Predictions of a model fitted to DFT for real and hypothetical materials:

Formula, Symmetry, Case, Method, Remark, Result
"amorphous Zn–Ga–In–Sn–O (15.8 at.% Zn, 9.2 at.% Ga, 9.2 at.% In, 7.5 at.% Sn and 58.3 at.% O)", -, -, ML-r2SCAN+rVV10, a learned potential made the glass, Young's modulus 108 GPa
Y3In5O12, P21, -, ML-r2SCAN, -, electronic permittivity 4.23
Ge, P63/mmc, dilute Ti solute, ML-r2SCAN, -, heat of solution from its element 0.55 eV
orthorhombic UCoGe, "Pnma, orthorhombic", -, ML-PBEsol, -, energy of formation -0.36 eV/atom
orthorhombic NdTlS3, "Pnma, orthorhombic", at a temperature of 300 K, ML-r2SCAN, -, isotopically pure lattice thermal conductivity 1.24 W/(m K)
trigonal BaMgO2, "P3121, trigonal", interstitial H, "an ML model of the study of a defect (r2SCAN, against HSE06's band edges)", further charges may be stable, "defect's formation energy in mid-gap, under the growth that favours it 0.81 eV"
Cu3Se2 on Si(001), -, -, ML-r2SCAN with HSE06 band edges, this method failed a lab check, electron barrier 0.46 eV
monoclinic Sr2V2Hg3Mo3O19, "C2/c, monoclinic", "(13-1) surface plane, from the bulk band edges", ML-HSE06, -, ionization energy 7.92 eV
orthorhombic Mn2Co2Ni2SnGe, "Pmmm, orthorhombic", -, ML-PBEsol, -, shear modulus 75 GPa
Li2RuVO6, Pc, -, ML-r2SCAN, -, electronic permittivity by r2SCAN 9.2
Ba6Ti6Sb8As3, P-1, -, ML-r2SCAN+rVV10, -, plasma frequency 1.03 eV
lithium sulfide (111) [Fm-3m] on copper zinc germanium selenide (001) [I-42m], -, -, ML-r2SCAN+rVV10 with HSE06 band edges, -, valence offset (film less substrate) -1.26 eV
CoTaB glass (atomic ratio Co:Ta:B = 77:15:8), -, -, ML-r2SCAN, a learned potential made the glass; the modulus is about 15% above a fully relaxed glass's, Young's modulus 169 GPa
orthorhombic YV12FeGe2, "Pmm2, orthorhombic", (100) surface plane, ML-r2SCAN, -, work function 3.92 eV
"SiO2/HfO2 (amorphous, oxide dipole layer with Sc/Rb = 75/25)", -, -, ML-r2SCAN, a learned potential made the glass; this method failed a lab check; the HfO2 is largely crystalline, threshold shift -0.677 V
amorphous GeSiAsSe (atomic ratio Ge:Si:As:Se = 33:4:7:56), -, -, ML-r2SCAN+rVV10, a learned potential made the glass, formation energy -0.17 eV/atom
PtAuZn, P2/m, -, ML-r2SCAN, -, energy of formation -0.35 eV/atom
monoclinic Ba3RhSi3, "C2/m, monoclinic", -, ML-r2SCAN, -, plasma frequency 2.15 eV
hafnium oxide (100) [P42/nmc] on KHoS2(0001) [R-3m], -, -, ML-r2SCAN+rVV10 with HSE06 band edges, 4f levels left out, valence offset (film less substrate) -3.50 eV
orthorhombic Cd2GeO4, "Pnma, orthorhombic", -, ML-HSE06, -, electronic permittivity 3.55
"SiO2/HfO2 (amorphous, oxide dipole layer with Yb/Ti = 75/25)", -, -, ML-r2SCAN, a learned potential made the glass; this method failed a lab check; the HfO2 is largely crystalline, threshold shift -0.153 V
"ZnSe0.5625Te0.4375/Al0.125Ga0.875As0.0625Sb0.9375 interface, coherently strained to (001)-oriented InAs", -, -, ML-HSE06 with spin–orbit coupling, this method failed a lab check, hole barrier from the first layer into the second -0.88 eV
tetragonal Zr4TaC4, "I4/m, tetragonal", (100) surface plane, ML-r2SCAN, -, work function 3.32 eV
amorphous GeSiTe (atomic ratio Ge:Si:Te = 12:10:78), -, -, ML-r2SCAN+D3, a learned potential made the glass, formation energy 0.07 eV/atom